Machine-learning estimates for real and hypothetical materials (not simulated directly):

ML-r²SCAN with HSE06 band edges gives substitutional Co on the Mg site (Co_Mg) in SrMg₂S₃ (P3̄m1, trigonal) (remark: further charges may be stable) a charge-state transition level (0/−) referenced to the VBM of 2.5 eV. ML-B3LYP predicts that Si₂MoCl₂O₆ (P6₃/m, hexagonal) has an optical dielectric constant of 2.9. ML-HSE06 with spin–orbit coupling gives the In₀.₁₂₅Ga₀.₈₇₅As₀.₉₃₇₅Sb₀.₀₆₂₅–ZnTe₀.₁₈₇₅Se₀.₈₁₂₅ heterointerface on Si₀.₈₁₂₅Ge₀.₁₈₇₅(001) (remark: this method failed a lab check) a hole barrier from In₀.₁₂₅Ga₀.₈₇₅As₀.₉₃₇₅Sb₀.₀₆₂₅ into ZnSe₀.₈₁₂₅Te₀.₁₈₇₅ of 0.7 eV. ML-r2SCAN gives Tl3Mo on amorphous ZrO2 (remark: a learned potential made the glass; this method failed a lab check) an eWF of 3.9 eV. an ML model of a dielectric-dependent hybrid with spin–orbit coupling gives the BaGe₀.₇₅Zr₀.₂₅O₃–K₀.₅Na₀.₅Ta₀.₂₅Nb₀.₇₅O₃ heterointerface on BaZr₀.₂₅Ge₀.₇₅O₃(001) (remark: this method failed a lab check) a hole barrier from BaZr₀.₂₅Ge₀.₇₅O₃ into K₀.₅Na₀.₅Ta₀.₂₅Nb₀.₇₅O₃ of 0.0 eV. ML-r²SCAN+rVV10 with HSE06 band edges predicts that Pmc21 AlGaN2(010) [wurtzite (10-10)] on P63/mmc WSe2(0001) has a hole barrier from AlGaN₂ into WSe₂ of -1.6 eV. ML-r2SCAN gives Pd8Mn2Bi (C2/m) a formation enthalpy of -0.3 eV atom⁻¹. ML-r²SCAN+rVV10 with HSE06 band edges predicts that the Pnma Ir₂Si(010)/R3̄m KTbS₂(101̄4) interface (remark: this method failed a lab check; 4f levels left out) has a Schottky barrier Φn of 1.1 eV. ML-r2SCAN predicts that the (N_O + O_N) defect complex in Zn₄P₆ON₁₂ (I4̄3m, cubic) (charge: 0) has a total energy change on exchanging the positions of two nearby atoms of 0.9 eV. ML-r2SCAN predicts that a dilute Ta solute in Ag (Fm-3m) has an enthalpy of solution from the pure element of 2.2 eV. ML-r²SCAN+rVV10 gives a (001)-oriented C₁₂H₆KN₄O₂Se surface (P2₁/m, monoclinic) (from the bulk band edges) an ionization energy of 4.5 eV. ML-r²SCAN with HSE06 band edges predicts that substitutional O on the As site (O_As) in zinc diarsenide (ZnAs₂) (P4₃2₁2, tetragonal) (in the growth that favours it most) (remark: further charges may be stable) has a midgap formation energy of 2.3 eV.